Values estimated by a neural network for possibly hypothetical materials (not calculations):

When a (2 0 $\bar{1}$)-oriented surface of chromous bromide (CrBr$_{2}$) in C2/m, No. 12 (from the bulk band edges) is calculated with ML-DFT-HSE06, the E$_{vac}$ − E$_{VBM}$ is 6.56 eV. When a (0 1 0)-oriented surface of strontium nickel tungstate (Sr$_{2}$NiWO$_{6}$) in P2$_{1}$/c, No. 14 (from the bulk band edges) is calculated with ML-DFT-HSE06, the E$_{vac}$ − E$_{VBM}$ is 7.24 eV. We ran ML-DFT-HSE06 on the (310) surface of BaS in Pm-3m (from the bulk band edges) and found that its E$_{vac}$ − E$_{VBM}$ is 4.47 eV. When a (1 1 0)-oriented surface of TlBiF$_{6}$ in Fm$\bar{3}$m, No. 225 (from the bulk band edges) is calculated with ML-DFT-HSE06, the E$_{vac}$ − E$_{VBM}$ is 9.01 eV. We ran ML-DFT-r2SCAN on a (1 1 0)-oriented surface of Cs$_{4}$P$_{2}$Se$_{6}$·4H$_{2}$O in Pnnm, No. 58 (from the bulk band edges) and found that its E$_{vac}$ − E$_{VBM}$ is 4.24 eV. When a (1 1 $\bar{1}$)-oriented surface of BaCaNiO$_{3}$ in C2/m, No. 12 (from the bulk band edges) is calculated with ML-DFT-r2SCAN, the E$_{vac}$ − E$_{VBM}$ is 3.10 eV. When a (0 1 1)-oriented surface of BSbO$_{4}$ in C222$_{1}$, No. 20 (from the bulk band edges) is calculated with ML-DFT-HSE06, the E$_{vac}$ − E$_{VBM}$ is 9.49 eV. We ran ML-DFT-HSE06 on the (31-1) surface of AgSnO(AsO4) in C2/c (from the bulk band edges) and found that its E$_{vac}$ − E$_{VBM}$ is 7.54 eV.